Hf6MnAs3Ru (C2), Ru/As site exchange, charge: 0; ML-DFT (r2SCAN); energy to exchange two nearby atoms 1.4 eV
Zn4In6Se13 (I-43m), In and Se on each other's sites, charge: 0; ML-r2SCAN+rVV10; energy to exchange two nearby atoms 4.2 eV
Ba2AgP (Fm-3m), Ag/Ba site exchange, charge: 0; ML-r2SCAN+rVV10; energy to exchange two nearby atoms 2.5 eV
ordered W0.5Mo0.5Se2 (P-6m2), Mo/W site exchange, charge: 0; ML-r2SCAN+rVV10; energy to exchange two nearby atoms 0.0 eV